Compound & Space group & System & Method & Remark & Result \\
\hline
PO$_2$ & P4$_2$/mnm & O diffusion via vacancies, ion charge: -2, path: the easiest & ML-r²SCAN+U on a learned potential's paths & - & migration energy 0.9 eV \\
In0.1875Ga0.8125As0.0625Sb0.9375/In0.375Ga0.625Sb on InP(001) & - & - & ML-HSE06 + SOC & this method failed a lab check & VBO (In$_{0.1875}$Ga$_{0.8125}$As$_{0.0625}$Sb$_{0.9375}$ relative to In$_{0.375}$Ga$_{0.625}$Sb) -0.1 eV \\
Nd$_2$Sc$_2$O & Immm & (001)-oriented surface & ML-RPBE & - & RPBE ΔE$_{ads}$(*H) -0.8 eV \\
Ba$_3$N$_2$ & C2/m & - & ML-r²SCAN & - & m$_h$* 1.2 m_0 \\
Cs3KCd2F9 & Imm2 & - & ML-HSE & - & predicted E$_{gap}$ 0.0 eV \\
P$\bar{6}$m2 WC (10$\bar{1}$1) on I$\bar{4}$2d MgSiAs$_2$ (110) & - & - & ML-r²SCAN+rVV10 with HSE06 band edges & this method failed a lab check & barrier height Φ$_{Bn}$ 0.8 eV \\
Tl$_2$MnSnO$_4$ & Pc & - & ML-r²SCAN & without LO-TO splitting & highest phonon wavenumber at q = 0 (without LO–TO splitting) 646 1/cm \\
CdAl$_2$SnN$_4$ & Pmn2$_1$ & Al–Sn antisite pair, charge: 0 & ML-r²SCAN & - & swap energy ΔE$_{swap}$ for two nearby atoms 0.5 eV \\
Cs$_2$NaCoF$_6$ & Immm & (114)-oriented surface, from the bulk band edges & ML-r²SCAN+U & - & ionization potential 6.6 eV \\
RaGe$_7$P$_{12}$ & R$\bar{3}$ & Ra$_{\mathrm{P}}$ defect, in the growth that favours it most & ML-r²SCAN+rVV10 with HSE06 band edges & further charges may be stable & formation energy (E$_F$ = E$_g$/2) 3.4 eV \\
Zr$_3$Ir on AlN (000$\bar{1}$) & - & - & ML-r²SCAN & - & interface energy 1.3 J m⁻² \\
Cs$_{10}$Tl$_2$TiPb$_5$Sn$_3$Te$_4$ & P$\bar{1}$ & (001)-oriented surface & ML-r²SCAN+rVV10 & - & surface energy 0.2 J m⁻² \\